Rough figures, taken from calculations and perturbed at random

At the approximate r2SCAN level, interstitially diffusing In in charge state +1 in wurtzite BeO shows a migration enthalpy (in all three dimensions) of 2.42 eV.
At the approximate r2SCAN level, the As_Te–V_Te complex in the +1 charge state in zinc-blende CdTe shows a long-range migration barrier (in all three dimensions) of 1.53 eV.
According to approximate r2SCAN, He_i [0] in LaAlO3 [R-3c] (rhombohedral) has a hopping barrier for long-range diffusion (in all three dimensions) of 0.92 eV.
According to approximate HSE06, migration of interstitial Ge in Al2O3 [C2/m] (θ-phase, charge +4) (remark: In r2SCAN a form with the displaced host atom further from the guest, or the host further rearranged, lies up to 0.2 eV below the lowest compact form) has an activation energy for migration (along [0 1 0]) of 1.52 eV.
At the approximate r2SCAN level, Be(In) diffusing via V(In) with charge -4 in In2O3 (bixbyite) (remark: The guest and the vacancy have formal charges of one sign, so they may repel, and be kept together only by the definition) shows an activation energy for migration (in all three dimensions) of 2.15 eV.
According to approximate r2SCAN, interstitially diffusing Ga carrying total charge +1 in SiO2 [P3221] (α-quartz) has a migration enthalpy (along [0 0 1]) of 0.31 eV.
According to approximate r2SCAN, Be migration by the interstitial mechanism in Ga2O3 [C2/m] (β-phase, charge +2) has a migration energy (along [0 1 0]) of 0.62 eV.
According to approximate r2SCAN, Zn in interstitial configuration, q = +2 in Y2O3 (bixbyite) has a rate-limiting migration barrier (in all three dimensions) of 0.72 eV.
According to approximate r2SCAN, the Zn interstitial [+2] in zinc-blende GaP has a diffusion barrier (in all three dimensions) of 0.55 eV.
According to approximate HSE06, interstitially diffusing Hf carrying total charge +4 in wurtzite AlN (remark: In r2SCAN a form with the displaced host atom further from the guest, or the host further rearranged, lies up to 0.6 eV below the lowest compact form) has a rate-limiting migration barrier (within the (0 0 1) plane) of 1.62 eV.
According to approximate r2SCAN, W(i) in the +3 charge state in GeO2 (rutile, unpaired electrons: 1) has a hopping barrier for long-range diffusion (along [0 0 1]) of 2.12 eV.
According to approximate r2SCAN, interstitial La diffusion in GaSb [F-43m] (zinc-blende, charge +3) has a diffusion barrier (in all three dimensions) of 1.45 eV.
According to approximate HSE06, interstitially diffusing Au, q = -1 in zinc-blende AlAs has a migration barrier (in all three dimensions) of 0.75 eV.
At the approximate r2SCAN level, the 0 state of interstitial Ni atoms in GaN [P63mc] (wurtzite) shows a migration energy (within the (0 0 1) plane) of 0.63 eV.
At the approximate HSE06 level, the N interstitial carrying total charge -3 in La2O3 [P-3m1] (hexagonal) shows an activation energy for migration (within the (0 0 1) plane) of 0.67 eV.
At the approximate r2SCAN level, interstitial He atoms in Ta (bcc) shows a long-range migration barrier (in all three dimensions) of 0.59 eV.
At the approximate HSE06 level, Ti_int carrying total charge +2 in HfZrO4 (ordered ferroelectric, unpaired electrons: 2) (remark: r2SCAN's barrier changed by +0.37 eV from the smaller supercell to the larger, so it may not be converged in the cell's size; If the spin changes on the way, to 0 unpaired electrons, the barrier in r2SCAN could be as low as 2.49 eV; If the spin changes on the way, to 0 unpaired electrons, the barrier in HSE06 could be as low as 2.69 eV) shows a kinetic barrier to long-range diffusion (along [1 0 0]) of 2.89 eV.
At the approximate HSE06 level, the interstitial Sb atom with charge -1 in Si3N4 [P63/m] (β-phase) shows a migration energy (along [0 0 1]) of 0.12 eV.
At the approximate r2SCAN level, Si on Ir moving with a neighbouring V_Ir in fcc Ir shows a kinetic barrier to long-range diffusion (in all three dimensions) of 1.81 eV.